Q: What does an ML model of the study of a defect (r2SCAN, against HSE06's band edges) give for a substitutional F impurity at the Te site in rhombohedral Ca<sub>6</sub>Te<sub>2</sub>SeO<sub>3</sub> (R3) (remark: further charges may be stable)?
A: The energy of formation of the defect with the Fermi energy at the gap centre, in the growth limit that favours it is 0.25 eV.

Q: What does ML-r2SCAN with HSE06 band edges give for a substitutional Ti impurity at the Nb site in triclinic Ba<sub>12</sub>Nb<sub>6</sub>Bi<sub>2</sub>P<sub>2</sub>O<sub>35</sub> (P-1) (at the chemical potential limit most favorable to the defect) (remark: further charges may be stable)?
A: The formation energy (E<sub>F</sub> = E<sub>g</sub>/2) is -0.79 eV.

Q: What does ML-r2SCAN with HSE06 band edges give for Be vacancy in Be3Cd2HgS6 (Pna21) (in the growth that favours it most) (remark: further charges may be stable)?
A: The formation energy (E<sub>F</sub> = E<sub>g</sub>/2) is 1.28 eV.

Q: What does ML-r2SCAN+rVV10 with HSE06 band edges give for a substitutional Nb impurity at the Sn site in rhombohedral SnS<sub>2</sub> (R-3m) (at the chemical potential limit most favorable to the defect) (remark: further charges may be stable)?
A: The formation energy (E<sub>F</sub> = E<sub>g</sub>/2) is 0.87 eV.

Q: What does an ML model of the study of a defect (r2SCAN, against HSE06's band edges) give for a substitutional vanadium impurity at the Mg site in monoclinic ordered Mg<sub>0.25</sub>Cd<sub>0.25</sub>Zn<sub>0.5</sub>P (P2<sub>1</sub>) (remark: further charges may be stable)?
A: The energy of formation of the defect with the Fermi energy at the gap centre, in the growth limit that favours it is 1.27 eV.

Q: What does ML-r2SCAN+rVV10 with HSE06 band edges give for an interstitial Li atom in monoclinic YSc<sub>2</sub>In<sub>3</sub>Se<sub>6</sub> (C2/m) (at the chemical potential limit most favorable to the defect) (remark: further charges may be stable)?
A: The formation energy (E<sub>F</sub> = E<sub>g</sub>/2) is 1.10 eV.

Q: What does ML-r2SCAN with HSE06 band edges give for an As vacancy in monoclinic Ca<sub>3</sub>As<sub>2</sub>N<sub>4</sub> (C2/c) (at the chemical potential limit most favorable to the defect) (remark: further charges may be stable)?
A: The formation energy (E<sub>F</sub> = E<sub>g</sub>/2) is 1.75 eV.

Q: What does ML-r2SCAN+rVV10 with HSE06 band edges give for an interstitial Al atom in hexagonal MoS<sub>2</sub> (P6<sub>3</sub>/mmc) (at the chemical potential limit most favorable to the defect) (remark: further charges may be stable)?
A: The formation energy (E<sub>F</sub> = E<sub>g</sub>/2) is 2.73 eV.

Q: What does ML-r2SCAN with HSE06 band edges give for Sb on Se's site in SeBeO4 (I41/amd) (in the growth that favours it most) (remark: further charges may be stable)?
A: The formation energy (E<sub>F</sub> = E<sub>g</sub>/2) is 2.70 eV.

Task: estimate the ML model of the study of a defect (r2SCAN+rVV10, against HSE06's band edges, with one trapped carrier's self-interaction removed) result for Na on K's site in KLi2VS4 (Ama2) (remark: further charges may be stable).
Answer: energy of formation of the defect with the Fermi energy at the gap centre, in the growth limit that favours it 0.15 eV

Q: What does ML-r2SCAN+rVV10 with HSE06 band edges give for a substitutional Al impurity at the Zn site in rhombohedral ZnInAsTe (R3m) (at the chemical potential limit most favorable to the defect) (remark: further charges may be stable)?
A: The formation energy (E<sub>F</sub> = E<sub>g</sub>/2) is 0.03 eV.

Task: estimate the ML-r2SCAN with HSE06 band edges result for a substitutional Cr impurity at the Ba site in orthorhombic Ba<sub>2</sub>Sn (Pnma) (at the chemical potential limit most favorable to the defect) (remark: further charges may be stable).
Answer: formation energy (E<sub>F</sub> = E<sub>g</sub>/2) 1.59 eV

Q: What does ML-r2SCAN with HSE06 band edges give for a substitutional W impurity at the Ge site in monoclinic CdGeAsP (Cc) (at the chemical potential limit most favorable to the defect) (remark: further charges may be stable)?
A: The formation energy (E<sub>F</sub> = E<sub>g</sub>/2) is 3.08 eV.

Task: estimate the ML-r2SCAN with HSE06 band edges result for a native O interstitial in monoclinic Lu<sub>2</sub>Ti<sub>2</sub>O<sub>7</sub> (Cm) (at the chemical potential limit most favorable to the defect) (remark: further charges may be stable).
Answer: formation energy (E<sub>F</sub> = E<sub>g</sub>/2) 1.57 eV

Task: estimate the ML-r2SCAN+rVV10 with HSE06 band edges result for a native S interstitial in rhombohedral RbNdS<sub>2</sub> (R-3m) (at the chemical potential limit most favorable to the defect) (remark: further charges may be stable).
Answer: formation energy (E<sub>F</sub> = E<sub>g</sub>/2) 1.34 eV

Q: What does ML-r2SCAN+rVV10 with HSE06 band edges give for an O vacancy in monoclinic Sr<sub>2</sub>Ge<sub>2</sub>O<sub>5</sub> (P2<sub>1</sub>/c) (at the chemical potential limit most favorable to the defect) (remark: further charges may be stable)?
A: The formation energy (E<sub>F</sub> = E<sub>g</sub>/2) is 0.73 eV.

Task: estimate the ML-r2SCAN with HSE06 band edges result for a substitutional F impurity at the Te site in monoclinic PbTeO<sub>3</sub>(SeO<sub>3</sub>) (P2<sub>1</sub>/c) (at the chemical potential limit most favorable to the defect) (remark: further charges may be stable).
Answer: formation energy (E<sub>F</sub> = E<sub>g</sub>/2) 3.15 eV

Task: estimate the ML model of the study of a defect (r2SCAN, against HSE06's band edges) result for an interstitial Li atom in orthorhombic Zr<sub>3</sub>N<sub>4</sub> (remark: further charges may be stable).
Answer: energy of formation of the defect with the Fermi energy at the gap centre, in the growth limit that favours it 1.30 eV

Q: What does ML-r2SCAN with HSE06 band edges give for a substitutional N impurity at the O site in orthorhombic NaBaP<sub>3</sub>O<sub>9</sub> (P2<sub>1</sub>2<sub>1</sub>2<sub>1</sub>) (at the chemical potential limit most favorable to the defect) (remark: further charges may be stable)?
A: The formation energy (E<sub>F</sub> = E<sub>g</sub>/2) is 0.93 eV.

Q: What does an ML model of the study of a defect (r2SCAN+rVV10, against HSE06's band edges) give for interstitial Ag in In7AlSb8 (F-43m) (remark: further charges may be stable)?
A: The energy of formation of the defect with the Fermi energy at the gap centre, in the growth limit that favours it is 0.89 eV.

Task: estimate the ML-r2SCAN+rVV10 with HSE06 band edges result for a Li vacancy in tetragonal LiScGeS<sub>4</sub> (P4<sub>1</sub>22) (at the chemical potential limit most favorable to the defect) (remark: further charges may be stable).
Answer: formation energy (E<sub>F</sub> = E<sub>g</sub>/2) 0.93 eV

Q: What does ML-r2SCAN with HSE06 band edges give for a substitutional Ir impurity at the O site in hexagonal As<sub>2</sub>O<sub>5</sub> (P-62m) (at the chemical potential limit most favorable to the defect) (remark: further charges may be stable)?
A: The formation energy (E<sub>F</sub> = E<sub>g</sub>/2) is 3.19 eV.

Task: estimate the ML-r2SCAN+rVV10 with HSE06 band edges result for Br on Se's site in MgAl2SbAsSe4 (P1) (in the growth that favours it most) (remark: further charges may be stable).
Answer: formation energy (E<sub>F</sub> = E<sub>g</sub>/2) 0.72 eV

Task: estimate the ML-r2SCAN with HSE06 band edges result for a substitutional Sn impurity at the Bi site in trigonal BiB<sub>2</sub>O<sub>4</sub>F (P3<sub>2</sub>) (at the chemical potential limit most favorable to the defect) (remark: further charges may be stable).
Answer: formation energy (E<sub>F</sub> = E<sub>g</sub>/2) 1.18 eV